Q: What does ML-r2SCAN+rVV10 give for P4/mmm NbRu(101) on P63/mmc WS2(0001) (remark: this method failed a lab check)?
A: The work of separation is 1.36 J/m².

Task: estimate the ML-r2SCAN+rVV10 result for the hexagonal TaS2(0001)/orthorhombic HfSi2(010) interface (remark: this method failed a lab check).
Answer: work of separation 2.33 J/m²